Properties predicted by machine learning for materials that may not exist:

We ran ML-r2SCAN on a Ta$_3$Sb/GaAs (100) stack and found that its energy per unit interface area is 0.9 J m⁻².